rhombohedral AgEuO2 (space group R-3m) was studied in ML-PBEsol+U, where its static k value equals 11. monoclinic Mg10VO12 (space group C2) was studied in ML-PBEsol+U, where its static k value equals 12. orthorhombic Dy2ZnS4 (space group Pnma) was studied in ML-r²SCAN, where its static k value equals 13. rhombohedral MnTeO3 (space group R-3) was studied in ML-PBEsol+U, where its static k value equals 13. orthorhombic Gd2Er4Te3O6 (space group Pbcm) was studied in ML-r²SCAN and PBEsol, where its static k value equals 22. Within ML-r²SCAN, rhombohedral ordered ZnSe0.25S0.75 (space group R3m) is found to have a static k value of 9. monoclinic SrV2O(PO4)2 (space group C2) was studied in ML-r²SCAN+U and HSE06, where its static k value equals 10. Within ML-r²SCAN, cubic FrAu (space group Pm-3m) is found to have a static k value of 9.